compound & symmetry & case & theory & remark & ionization energy [eV] \\
\hline
Ba5Sb3F & I4/mcm & (112) surface, from the bulk band edges & ML-r2SCAN+rVV10 & - & 2.3 \\
SnBaSb₂S₆ & No. 148 & (112̄0) face, from the bulk band edges & ML-r2SCAN+rVV10 & - & 5.6 \\
scandium gallium selenide ScGa₇Se₂₀ & No. 8 & (001) face, from the bulk band edges & ML-r2SCAN+rVV10 & - & 5.5 \\
erbium platinum antimonide ErPtSb & No. 216 & (110) face, from the bulk band edges & ML-HSE06 & 4f levels left out & 3.8 \\